# Estimates from a network trained on simulations for real and hypothetical materials (not calculations)

When BaMg2TiCr3S9 (P-1) is calculated with ML-r2SCAN and r2SCAN+rVV10, the electronic permittivity is 7.77.

When a W(110)/BaO(110) stack is calculated with ML-r2SCAN+rVV10 with HSE06 band edges, the electron barrier is -0.02 eV.